Estimated by a model fitted to DFT

* monoclinic HfO2, Na on the Hf sublattice in the first coordination shell of W occupying one Hf site: estimated HSE06 binding energy (positive if they attract) (between neutral defects) 4.86 eV
* hafnon (HfSiO4), As on O's site next to interstitial Mn: surrogate HSE06 binding energy (positive if they attract) (As_O(+1) + Mn_i(+2) → As_O–Mn_i(+3)) 1.01 eV
* 4H-SiC, gallium atom occupying a carbon site next to a hydrogen interstitial: ML-HSE06 fixed-charge binding energy for Ga_C(+1) + H_i(+1) → Ga_C–H_i(+2) 0.45 eV
* diamond, Sb on C's site next to interstitial H: ML-estimated HSE06 energy released by the reaction Sb_C(+1) + H_i(0) → Sb_C–H_i(+1) -0.28 eV
* wurtzite GaN, magnesium replacing a gallium atom beside hafnium at a gallium site: ML-estimated HSE06 stabilization energy of the pair in Hf_Ga(+1) + Mg_Ga(-1) → Hf_Ga–Mg_Ga(0) 0.54 eV
* zinc-blende CdTe, nearest-neighbour configuration of substitutional Nb on the Cd site and Ag on the Cd sublattice: surrogate HSE06 energy gain upon Ag_Cd(-1) + Nb_Cd(+1) → Ag_Cd–Nb_Cd(0) 0.3 eV
* α-SnO (P4/nmm), F_O-Cu_i pair: ML-HSE06 binding energy (positive if they attract) (F_O(+1) + Cu_i(+1) → F_O–Cu_i(+2)) -0.19 eV
* InP (F-43m), vanadium migration by the interstitial mechanism, zinc-blende, charge +5: ML-r²SCAN migration barrier 2.26 eV